- copper tantalum sulfide (Cu₃TaS₄) [Pmn2₁], vacancy-mediated S self-diffusion, path: the easiest: ML-r²SCAN+rVV10 on a learned potential's paths E_mig 1.14 eV
- In1 Rb1 Te2 [R3̄m], calculated at 300 K: ML-r²SCAN+rVV10 lattice thermal conductivity κ_l in the absence of isotopic disorder 1.20 W/(m K)
- non-crystalline 51.6SiO₂-16.8Ga₂O₃-12.3B₂O₃-19.4ZrO₂ (mol%): ML-r²SCAN with HSE06's shift (remark: a learned potential made the glass; this method failed a lab check) estimated Tauc gap 5.69 eV
- As1 Sr3 Te2 [Cm]: ML-r2SCAN bulk modulus B 33.1 GPa